Output of a DFT surrogate for materials that may not exist:

[ML-r2SCAN meta-GGA] AlTi₂O₅(110) (Cmcm, orthorhombic): IP = 3.8 eV
[ML-r2SCAN meta-GGA] Nd3ScO6 (R-3), (11-20) surface (remark: 4f levels left out): IP = 4.3 eV
[ML-r2SCAN meta-GGA] K₈Ta₆O₁₉(0001) (R-3, rhombohedral): IP = 5.2 eV
[ML-r2SCAN+rVV10] Cu₂MgSiSe₄(102) (I-42m, tetragonal): IP = 5.2 eV
[ML-r2SCAN+rVV10] K₃W₂Br₃O₁₅(11-20) (R3m, rhombohedral): IP = 7.2 eV
[ML-r2SCAN meta-GGA] Li6Fe5N7 (R3m), (0001) surface: IP = 2.6 eV
[ML-r2SCAN+rVV10] Cd₄Ag₆Se₆S(01-1) (P1, triclinic): IP = 5.7 eV
[ML-r2SCAN meta-GGA] RbCdAs(001) (P4/nmm, tetragonal): IP = 1.6 eV
[ML-r2SCAN meta-GGA] K₂Zr(NH₂)₆(11-20) (R-3c, rhombohedral): IP = 4.1 eV
[ML-r2SCAN+rVV10] NaLiCdSiTe4 (Pc), (010) surface: IP = 5.4 eV
[ML-r2SCAN meta-GGA] Zn₈In₇Al₈BiO₃₂(021) (C2/m, monoclinic): IP = 5.8 eV
[ML-r2SCAN meta-GGA] Ac₂Mo₃O₁₂(110) (C2/c, monoclinic): IP = 7.7 eV
[ML-r2SCAN meta-GGA] KLiBaMgP₂(011) (Pmma, orthorhombic): IP = 2.7 eV
[ML-r2SCAN meta-GGA] CsSn₂GeSbTe₆(010) (Pc, monoclinic): IP = 4.5 eV
[ML-r2SCAN meta-GGA] Cs₈Ag₈Bi₇AlCl₄₀(10-2) (P-1, triclinic): IP = 6.1 eV
[ML-r2SCAN+rVV10] SrZn₃Se₄(102) (I-42m, tetragonal): IP = 5.5 eV